compound  space group  functional  average electron effective mass [mₑ]
Ba4Zn2GeS11  P-1  ML-r2SCAN+rVV10  1.28
SiO<sub>4</sub>Se  P2<sub>1</sub>/c, No. 14  ML-r2SCAN+rVV10  1.85
Sr3BiI3  Pm-3m  ML-r2SCAN+rVV10  0.41
OsRb<sub>2</sub>Br<sub>2</sub>Cl<sub>4</sub>  Fmmm, No. 69  ML-r2SCAN+rVV10  6.8